Estimates from a network trained on simulations (not first-principles results)

| Formula | Theory | Remark | Result |
|---|---|---|---|
| β-AlGaO₃/β-Al₁.₅In₀.₂₅Ga₀.₂₅O₃ heterojunction, strained to β-Al₀.₅In₀.₂₅Ga₁.₂₅O₃ (010) | an ML model of a dielectric-dependent hybrid with spin–orbit coupling | this method failed a lab check | VBM of β-AlGaO₃ relative to β-Al₁.₅In₀.₂₅Ga₀.₂₅O₃ 0.20 eV |
| β-AlGaO3/β-In0.25Ga1.75O3 on β-Al0.75Ga1.25O3(010) | an ML model of a dielectric-dependent hybrid with spin–orbit coupling | this method failed a lab check | VBM of β-AlGaO₃ relative to β-In₀.₂₅Ga₁.₇₅O₃ -0.01 eV |
| BiAl0.25Y0.75O3/LaGa0.25Sc0.75O3 on CaSnO3(001) | an ML model of a dielectric-dependent hybrid with spin–orbit coupling | this method failed a lab check | VBM of BiAl₀.₂₅Y₀.₇₅O₃ relative to LaGa₀.₂₅Sc₀.₇₅O₃ 1.03 eV |
| β-Al₀.₅In₀.₂₅Ga₁.₂₅O₃/β-(AlₓGa₁₋ₓ)₂O₃ (x = 0.375) heterojunction, strained to β-Al₁.₂₅In₀.₅Ga₀.₂₅O₃ (001) | an ML model of a dielectric-dependent hybrid with spin–orbit coupling | this method failed a lab check | VBM of β-Al₀.₅In₀.₂₅Ga₁.₂₅O₃ relative to β-Al₀.₇₅Ga₁.₂₅O₃ 0.10 eV |